A fitted model's guesses for materials that may not exist (not first-principles results):

crystal, space group, method, interband contribution to ε2 at 3 eV
La₅ZnSn₂, No. 55, ML-r2SCAN, 9.8
CoInAl₂, No. 63, ML-r2SCAN, 24.9
LaSb2ZnAl, I-4m2, ML-r2SCAN, 19.6
CoPd₅, No. 212, ML-r2SCAN, 11.2
Sc₃FeO, No. 63, ML-r2SCAN, 10.1
ScGa₂RhB, No. 123, ML-r2SCAN, 14.2
Zr₅RaSb₃, No. 193, ML-r2SCAN, 11.5
Ca₃Al₂Sn₃, No. 63, ML-r2SCAN, 17.8
Mg₂NiZn₃, No. 69, ML-r2SCAN, 12.9
NbTiCu4GaAl, P4/mmm, ML-r2SCAN, 13.4
La₂PdPt₄Si₃, No. 115, ML-r2SCAN, 10.7
AgCoIrSi₂, No. 119, ML-r2SCAN, 11.6
La₂Ag₂Ge₃Pt₁₁, No. 31, ML-r2SCAN, 13.1
Y₈Zn₂Mg, No. 12, ML-r2SCAN, 9.8
MgCu₅P, No. 123, ML-r2SCAN, 10.1
CoIrAl2, Fm-3m, ML-r2SCAN, 9.8
Sc₂NbB₆, No. 191, ML-r2SCAN, 14.4
Ba₆Sr₂Cu₃Sn₃, No. 164, ML-r2SCAN, 9.8
TiInGa3Ni2Ir2, P-4m2, ML-r2SCAN, 15.7
YNb₃C₃, No. 160, ML-r2SCAN, 13.1
Ca2MgAg, P4/mmm, ML-r2SCAN, 4.77
Pd₄Cu₃In₂, No. 164, ML-r2SCAN, 7.44
HfRh₆TiAg₃, No. 174, ML-r2SCAN, 18.4
Ta₃Ga₂Cu₂Ir₂Au₂, No. 65, ML-r2SCAN, 17.8
Ti7Nb3FeIr, P4/mmm, ML-r2SCAN, 18.9
GeBiAs, No. 156, ML-r2SCAN+rVV10, 12.0
WNi₂Rh₆, No. 12, ML-r2SCAN, 20.6
Ca₂Co₇GaBi₃, No. 119, ML-r2SCAN, 11.4
Sr₂ErSiSb₃Mo₃Au₄, No. 156, ML-r2SCAN, 15.3
GeV₂Te, No. 63, ML-r2SCAN, 13.5
AuZr₇, No. 185, ML-r2SCAN, 14.3
SrBe2, P63/mmc, ML-r2SCAN, 6.83